cubic calcium thorium oxide CaThO3 in Pm-3m, #221, (100) surface plane; ML-r²SCAN+rVV10; valence band maximum below the vacuum level 4.79 eV
triclinic rubidium copper telluride RbCuTe3 in P-1, #2, (001) surface plane; ML-DFT (r2SCAN); valence band maximum below the vacuum level 3.74 eV
monoclinic ordered BeSnAs1.5P0.5 in C2, #5, (101) surface plane; ML-r²SCAN+rVV10; valence band maximum below the vacuum level 5.27 eV
tetragonal cesium platinum telluride Cs4PtTe in P4/mmm, #123, (101) surface plane; ML-DFT (r2SCAN); valence band maximum below the vacuum level 2.63 eV
monoclinic calcium bismuth zirconium sulfide CaBi2ZrS6 in P21/m, #11, (001) surface plane; ML-r²SCAN+rVV10; valence band maximum below the vacuum level 6.15 eV
Nd2HfVO6 in P21/c, (111) surface; ML-DFT (r2SCAN) (remark: 4f levels left out); valence band maximum below the vacuum level 3.24 eV
tetragonal NdNbO4 (neodymium niobate) in I41/amd, #141, (100) surface plane; ML-r²SCAN+rVV10 (remark: 4f levels left out); valence band maximum below the vacuum level 7.44 eV
BaSr3AlGa3B4O16 in P-1, (10-2) surface; ML-DFT (r2SCAN); valence band maximum below the vacuum level 5.63 eV
Ra4Hf3O10 in I4/mmm, (103) surface; ML-DFT (r2SCAN); valence band maximum below the vacuum level 4.02 eV
LiSr2SbO in P4/mmm, (001) surface; ML-r²SCAN+rVV10; valence band maximum below the vacuum level 2.82 eV
trigonal NaSbTeO6 in P-31c, #163, (0001) surface plane; ML-DFT (r2SCAN); valence band maximum below the vacuum level 6.89 eV
triclinic sodium magnesium oxide Na6Mg8O11 in P-1, #2, (112) surface plane; ML-DFT (r2SCAN); valence band maximum below the vacuum level 3.67 eV